Machine-learning estimates for possibly hypothetical materials (not simulated directly):

Ga0.5In0.5As/Ga0.75In0.25Sb interface grown on GaSb(001) by ML-HSE06+SOC (remark: this method failed a lab check) => CBO (In0.25Ga0.75Sb − In0.5Ga0.5As) 0.71 eV
Ga0.4375Al0.5625Sb/InAs interface grown on GaSb(110) by ML-HSE06+SOC (remark: this method failed a lab check) => CBO (InAs − Al0.5625Ga0.4375Sb) -1.35 eV